Calculated results with some random noise added

crystal & space group & case & theory & remark & result \\
\hline
hexagonal La2O3 & P-3m1 & Si on La's site next to Sr on La's site & approximate HSE06 & the host may rearrange around Si_La–Sr_La(+2); the host may rearrange around Sr_La(+1) & association energy (positive = bound) for (Si_La-Sr_La) (q = +2) from Si_La (q = +1) + Sr_La (q = +1) 0.86 eV \\
α-Al2O3 & R-3c & N on O's site next to interstitial H & approximate HSE06 & - & association energy (positive = bound) for (N_O-H_i) (q = -2) from N_O (q = -1) + H_i (q = -1) -0.41 eV \\